Values estimated by a neural network for known or invented materials

We ran an ML model of the study of a defect (r²SCAN, against HSE06's band edges, with one trapped carrier's self-interaction removed) on vanadium substituting for Mo in hexagonal Sr₃Mo₂O₉ (P6₃/mmc) (remark: further charges may be stable) and found that its E_form (mid-gap Fermi level, growth conditions favoring the defect) is 1.29 eV.
We ran ML-r²SCAN with hybrid band edges on a film of a-Dy₀.₆Pr₀.₄O₁.₅ on GaN (remark: a learned potential made the glass; this method failed a lab check; 4f levels left out) and found that its conduction-band offset ΔEc (barrier for electrons) is 1.37 eV.
When Pm-3m HfIr3(111) on Fd-3m C(110), fit 3 is calculated with ML-r²SCAN+rVV10 with HSE06 band edges (remark: this method failed a lab check), the n-type barrier height is 4.33 eV.
When a neutral Ga vacancy in LiBe2GaTe4 (I-42m) (Ga-rich) is calculated with ML-r²SCAN+rVV10, the E_form is 3.25 eV.